Surrogate-model predictions

α-quartz SiO2 (P3221), complex of Ga at an O site and interstitial Li / surrogate HSE06 (remark: shallow levels aren't counted) / transition level above valence band (+2/+1): 2.47 eV
hexagonal La2O3, C on the O site paired with Ti on the La site / ML-HSE06 (remark: shallow levels aren't counted) / location of ε(-1/-2) above the valence band edge: 4.5 eV